Q: What does ML-r²SCAN, quasi-harmonic to first order give for Y3Ni18As3P2 (Cmmm)?
A: The r2SCAN-calculated average linear thermal expansivity at T = 300 K is 11.6 ×10⁻⁶ K⁻¹.

Task: estimate the ML-r2SCAN meta-GGA result for CeNi2Pr2Rh2Si4 (Cmcm, orthorhombic) (remark: 4f levels left out).
Answer: predicted Eg 0.00 eV

Task: estimate the ML-r²SCAN+rVV10 result for R-3 MgPSe3(0001) on P-62m CaAgP(10-10) (remark: this method failed a lab check).
Answer: work per unit area to separate the interface into two free surfaces 0.63 J m⁻²

Task: estimate the ML-r²SCAN+rVV10 result for F-43m BP(110) on a Cmc21 BaMgF4(010) substrate (remark: this method failed a lab check).
Answer: work per unit area to separate the interface into two free surfaces 0.28 J m⁻²

Q: What does ML-r²SCAN+rVV10 give for monolayer PdS2 on a NiAl(110) electrode?
A: The energy per unit area to separate the interface into unrelaxed slabs is 1.73 J m⁻².

Q: What does ML-r2SCAN meta-GGA give for amorphous Ta0.62La0.29Si0.09Ox (remark: a learned potential made the glass)?
A: The total dielectric constant (electronic + ionic) is 18.3.

Q: What does ML-r²SCAN+rVV10 with HSE06 band edges give for monolayer Bi2Se3 on a Ru(10-11) electrode (remark: this method failed a lab check)?
A: The barrier height ΦBn is -0.52 eV.

Q: What does ML-r2SCAN meta-GGA give for CoW/amorphous HfO2 (remark: a learned potential made the glass; this method failed a lab check)?
A: The EWF is 4.13 eV.

Task: estimate the ML-r²SCAN+rVV10 result for the (001) surface of InGa7Se8S4 (I-42d).
Answer: ionization potential (IP) 6.01 eV

Q: What does ML-r2SCAN meta-GGA give for a neutral missing nitrogen atom in HfN3Ti2 (Cmmm, orthorhombic) (under nitrogen-rich conditions)?
A: The formation energy E_f is 3.11 eV.

Q: What does ML-r²SCAN+U and HSE06 give for F6MgMn2 (Imm2, orthorhombic)?
A: The low-frequency dielectric constant is 6.8.

Task: estimate the ML-r²SCAN+rVV10 with HSE06 band edges result for the Fd-3m LaRu2(110)/I41/amd Mg2NF(001) interface (remark: this method failed a lab check).
Answer: barrier height ΦBn 1.29 eV

Task: estimate the ML-HSE06 hybrid DFT result for Ba3Se5Zr (I4/mcm, tetragonal).
Answer: predicted Eg 1.97 eV

Task: estimate the ML-r²SCAN+U result for Cu2CdGeS4 (I-42m).
Answer: predicted Eg 0.86 eV

Task: estimate the ML-DFT (PBEsol) result for the (101) surface of AuNiSn (Pnma, orthorhombic).
Answer: electron work function 4.66 eV

Task: estimate the ML-r²SCAN+rVV10 result for BaSrZnS3 (Pnma).
Answer: formation enthalpy -1.99 eV/atom

Task: estimate the ML-r2SCAN meta-GGA result for Ti3Sc/amorphous Al2O3, interfacial oxygen 7 nm⁻² (remark: a learned potential made the glass).
Answer: work per unit area to separate the interface without relaxation 2.63 J m⁻²

Q: What does ML-r2SCAN meta-GGA give for Rh4Sn4Sr3 (I-43m, cubic)?
A: The incompressibility is 87 GPa.

Q: What does ML-r²SCAN+rVV10 with HSE06 band edges give for the Fm-3m NaCl(110)/R-3c RhF3(0001) interface?
A: The valence-band offset (film minus the substrate) is -0.80 eV.

Q: What does ML-r²SCAN+rVV10 with HSE06 band edges give for the I41/a SrAu2O4(112)/I-42d CuBS2(101) interface?
A: The valence-band offset (film minus the substrate) is -1.04 eV.

Q: What does ML-r²SCAN+rVV10 give for IrSbS4 (P-1) (temperature: 300)?
A: The r2SCAN-BTE orientationally averaged lattice thermal conductivity at 300 K in the isotopically pure limit is 7.0 W/(m·K).

Q: What does ML-r²SCAN+rVV10 with HSE06 band edges give for monolayer PbI2 on Rh(100) (remark: this method failed a lab check)?
A: The barrier height ΦBn is 1.19 eV.

Q: What does ML-r²SCAN+U give for MgO6Si2V (P21/c, monoclinic) (T/K = 300)?
A: The kL (no isotope scattering) is 7.7 W/(m·K).

Q: What does ML-r2SCAN meta-GGA give for Ca8Nb3Zr (P3m1, trigonal)?
A: The formation enthalpy is 0.18 eV/atom.

Task: estimate the ML-HSE06 hybrid DFT result for F3HgV (P-1, triclinic).
Answer: predicted Eg 0.00 eV

Q: What does ML-r²SCAN+rVV10 give for amorphous Bi0.58Si0.27Ta0.15Ox (remark: a learned potential made the glass)?
A: The modulus of elasticity is 58 GPa.

Task: estimate the ML-r2SCAN meta-GGA result for Ba3O18Pb3SnTi5 (Cm, monoclinic).
Answer: formation enthalpy -2.82 eV/atom

Q: What does ML-HSE06 hybrid DFT give for the (010) surface of AgInS3Ti (Cmcm, orthorhombic) (from the bulk band edges)?
A: The ionization potential (IP) is 4.91 eV.

Q: What does ML-r2SCAN meta-GGA give for BrF7O4Pd8 (R-3m, rhombohedral)?
A: The high-frequency dielectric constant ε∞ is 6.04.

Task: estimate the ML-r²SCAN with HSE06 band edges result for Si on As's site in Ca3Cu2Zn2As4 (P-3m1) (remark: further charges may be stable).
Answer: acceptor level (−/0) above Ev 0.00 eV

Task: estimate the ML-r²SCAN+U and HSE06 result for CsF6Fe2Li (Cm, monoclinic).
Answer: high-frequency dielectric constant ε∞ 2.27

Q: What does ML-r2SCAN meta-GGA give for amorphous Hf0.85Nb0.15Ox (remark: a learned potential made the glass)?
A: The total dielectric constant (electronic + ionic) is 20.0.